Estimated by a model fitted to DFT

Compound & Method & Remark & Result \\
\hline
MgAu(100) on top of Ni3P(110) & estimated r2SCAN+rVV10 & - & ideal work of separation (W_sep) 2.58 J m⁻² \\
Fd-3m Ti2C(111) on P-6m2 TaN(10-11) & estimated r2SCAN+rVV10 & - & ideal work of separation (W_sep) 4.4 J m⁻² \\
Pnma BaBr2(001) on Pnna SnWO4(010) & estimated r2SCAN+rVV10 & - & ideal work of separation (W_sep) 0.25 J m⁻² \\
P63/mmc MoSe2(0001) on F-43m AlSb(110) & estimated r2SCAN+rVV10 & - & ideal work of separation (W_sep) 0.2 J m⁻² \\
NbO(100) on top of LiZn(100) & estimated r2SCAN+rVV10 & - & ideal work of separation (W_sep) 3.24 J m⁻² \\
Sc5Si3(0001) on top of Mo2GaC(0001) & estimated r2SCAN+rVV10 & - & ideal work of separation (W_sep) 4.27 J m⁻² \\
Nb3Au(100) on top of HoRh(110) & estimated r2SCAN+rVV10 & - & ideal work of separation (W_sep) 3.34 J m⁻² \\
Nb2AlC(0001) on top of cubic GaN(111)B & estimated r2SCAN+rVV10 & this method failed a lab check: work of separation & ideal work of separation (W_sep) 4.83 J m⁻² \\
Fm-3m Ag(111) on Fm-3m ThSe(100) & estimated r2SCAN+rVV10 & - & ideal work of separation (W_sep) 1.32 J m⁻² \\
CaCl2(010) on top of Cu2CdGeSe4(001) & estimated r2SCAN+rVV10 & - & ideal work of separation (W_sep) 0.27 J m⁻² \\
Ta2Ni(211) on top of Pd20Te7(11-20) & estimated r2SCAN+rVV10 & - & ideal work of separation (W_sep) 4.28 J m⁻² \\
F-43m InSb(110) on R-3m SrCN2(01-12) & estimated r2SCAN+rVV10 & - & ideal work of separation (W_sep) 0.34 J m⁻² \\
Ni3N(11-21) on top of NbGa3(101) & estimated r2SCAN+rVV10 & - & ideal work of separation (W_sep) 3.56 J m⁻² \\
Ag(001) on Li2O(110) (antifluorite structure) & estimated r2SCAN+rVV10 & this method failed a lab check: a work of adhesion's change between two substrates & separation work 0.81 J m⁻² \\
Ta2Se(001) on top of TiSi2(111) [Fddd] & estimated r2SCAN+rVV10 & - & ideal work of separation (W_sep) 0.45 J m⁻² \\
Si-terminated W5Si3(110)–Rh(111) interface & estimated r2SCAN+rVV10 & this method has passed no lab check, and failed one on pairs that react & separation work 4.7 J m⁻² \\
Ir2P(100) on top of NbO(100) & estimated r2SCAN+rVV10 & - & ideal work of separation (W_sep) 5.63 J m⁻² \\
Ta2Se(001) on top of Nb3Se4(10-10) & estimated r2SCAN+rVV10 & - & ideal work of separation (W_sep) 0.98 J m⁻² \\
YPd3(111) on top of MoC(10-10) & estimated r2SCAN+rVV10 & - & ideal work of separation (W_sep) 3.6 J m⁻² \\
Ir(100) on top of TlErS2(0001) & estimated r2SCAN+rVV10 & this method failed a lab check: work of separation & ideal work of separation (W_sep) 1.07 J m⁻² \\
Ca(110) on top of SrBr2(001) & estimated r2SCAN+rVV10 & this method failed a lab check: work of separation & ideal work of separation (W_sep) 0.48 J m⁻² \\
LaZn5(10-10) on top of CaCd2P2(10-11) & estimated r2SCAN+rVV10 & this method failed a lab check: work of separation & ideal work of separation (W_sep) 1.38 J m⁻² \\
P63/mcm Zr5Si3(0001) on R-3c Al2O3(0001) & estimated r2SCAN+rVV10 & this method failed a lab check: work of separation & ideal work of separation (W_sep) 2.64 J m⁻² \\
Ta2N(10-10) on top of Se(10-10) & estimated r2SCAN+rVV10 & this method failed a lab check: work of separation & ideal work of separation (W_sep) 3.17 J m⁻² \\
Fm-3m Pt(111) on P-3m1 SiTe2(0001) & estimated r2SCAN+rVV10 & - & ideal work of separation (W_sep) 1.96 J m⁻² \\
Fm-3m CoSi2(111) on F-43m CdTe(110) & estimated r2SCAN+rVV10 & this method failed a lab check: work of separation & ideal work of separation (W_sep) 0.85 J m⁻² \\
Im-3m W(110) on Im-3m Na(110) & estimated r2SCAN+rVV10 & - & ideal work of separation (W_sep) 1.47 J m⁻² \\
Pm-3m NiAl(110) on Pm-3n Mo3Si(110) & estimated r2SCAN+rVV10 & - & ideal work of separation (W_sep) 4.31 J m⁻² \\
SrZnO2(001) on top of InF3(01-12) & estimated r2SCAN+rVV10 & - & ideal work of separation (W_sep) 1.96 J m⁻² \\
Ta2O5(100) on top of Cs2O(0001) & estimated r2SCAN+rVV10 & - & ideal work of separation (W_sep) 0.53 J m⁻² \\
NiSb(10-11) on top of TaSi2(10-10) & estimated r2SCAN+rVV10 & - & ideal work of separation (W_sep) 3.16 J m⁻² \\
TaAs(001) on top of Hf3Te2(001) & estimated r2SCAN+rVV10 & - & ideal work of separation (W_sep) 1.45 J m⁻² \\